Neural-network predictions (not first-principles results).

UZn3CrBi6O18 (C2/c, No. 15) by ML-r2SCAN+rVV10 → me* 19.2 m₀
C20H16SrN6O10 (P-1, No. 2) by ML-r2SCAN+rVV10 → me* 10.9 m₀
LaScN2 (R-3m) by ML-HSE06 with spin-orbit coupling where it matters, over all directions → me* 0.268 m₀
C3Ba6BiN9S (P2_1/c, No. 14) by ML-r2SCAN+rVV10 → me* 1.22 m₀
B10H8N2Se (Imm2) by ML-r2SCAN+rVV10 → me* 2.46 m₀
Cs3W2Si2N8 (P-1) by ML-DFT-r2SCAN → me* 2.36 m₀
AlSiO2(AsO4) (P2_12_12_1, No. 19) by ML-r2SCAN+rVV10 → me* 0.61 m₀
RbIn10AgSe16 (P4/ncc, No. 130) by ML-r2SCAN+rVV10 → me* 0.173 m₀
TlCuI6 (Pbca, No. 61) by ML-r2SCAN+rVV10 → me* 0.80 m₀
In3NpBr6 (P2_1/c, No. 14) by ML-r2SCAN+U+rVV10 → me* 13.3 m₀
KNa5Ba3O6 (P21/m) by ML-r2SCAN+rVV10 → me* 0.56 m₀
RbMgTe2Ru2O14 (C2/m) by ML-DFT-r2SCAN → me* 4.8 m₀
Ag7Ta(SO4)6 (R-3, No. 148) by ML-DFT-r2SCAN → me* 5.3 m₀
Sc4CdPt7S16 (I2_12_12_1, No. 24) by ML-DFT-r2SCAN → me* 0.66 m₀
Fr2NaScBr6 (Fm-3m) by ML-r2SCAN+rVV10 → me* 4.3 m₀
Cs3Li3Sc2Bi4 (Ibam, No. 72) by ML-r2SCAN+rVV10 → me* 1.56 m₀
NiGa2S4 (Imma) by ML-DFT-r2SCAN → me* 0.50 m₀
lithium niobite (LiNbO2) by ML-DFT-r2SCAN → me* 2.25 m₀
Rb6Ca2Cd15GeSb12P2 (C2, No. 5) by ML-r2SCAN+rVV10 → me* 0.204 m₀
NiNbF6 (P-31c, No. 163) by ML-DFT-r2SCAN → me* 23.5 m₀
RbTlO2 (Fd-3m, No. 227) by ML-r2SCAN+rVV10 → me* 0.262 m₀
barium hexafluoroplatinate(IV) (R-3m, No. 166) by ML-DFT-r2SCAN → me* 2.35 m₀
Gd2Th2CBr2Cl2O3 (P2_1, No. 4) by ML-r2SCAN+rVV10 → me* 7.9 m₀
Ca3Au2O4 (Imm2) by ML-DFT-r2SCAN → me* 0.59 m₀